Surrogate-model predictions for known or invented materials.

Sr6In2N (space group Fm-3m); ML-DFT-r2SCAN; interband ε2 at 3 eV: 6.92
Y6C2TeN3 (space group C2/m); ML-DFT-r2SCAN; interband ε2 at 3 eV: 4.87
Pr3Pd7As4 (space group C2/m); ML-DFT-r2SCAN; interband ε2 at 3 eV: 13.4
Sn2Ba3CuSc3 (space group P-62m); ML-DFT-r2SCAN; interband ε2 at 3 eV: 10.3
Zn4Y5Ca (space group P4/mmm); ML-DFT-r2SCAN; interband ε2 at 3 eV: 9.5
NbZr (space group P4/nmm); ML-DFT-r2SCAN; interband ε2 at 3 eV: 16.6
Ga12PtTb4 (space group Im-3m); ML-DFT-r2SCAN; interband ε2 at 3 eV: 17.8
Sc2Ta2Co4Sn2B2C (space group I4mm); ML-DFT-r2SCAN; interband ε2 at 3 eV: 15.7
Sn4Co4Ca3 (space group I-43m); ML-DFT-r2SCAN; interband ε2 at 3 eV: 11.8
Pt2Mg3 (space group Immm); ML-DFT-r2SCAN; interband ε2 at 3 eV: 9.6
RhY6P2Se3 (space group C2/m); ML-DFT-r2SCAN; interband ε2 at 3 eV: 7.78
Ga4Ti2Dy (space group P321); ML-DFT-r2SCAN; interband ε2 at 3 eV: 15.3
GaZr6C4 (space group Cmcm); ML-DFT-r2SCAN; interband ε2 at 3 eV: 13.6
Ru6Pd3Ni4MnTa3 (space group P1); ML-DFT-r2SCAN; interband ε2 at 3 eV: 25.0
Ca2IrRhBi4 (space group Amm2); ML-r2SCAN+rVV10; interband ε2 at 3 eV: 11.7
AlMn8TiTa7Zr7 (space group Pmmm); ML-DFT-r2SCAN; interband ε2 at 3 eV: 17.3